BaAl₂Si₃O₁₀ (P2₁/m) was studied in ML-DFT-r2SCAN, where its modulus of rigidity equals 38.0 GPa.
In(101) on Si3N4(0001) (α-silicon nitride structure) was studied in ML-r²SCAN+rVV10 (remark: this method failed a lab check), where its work of separation (WoS) equals 0.99 J m-2.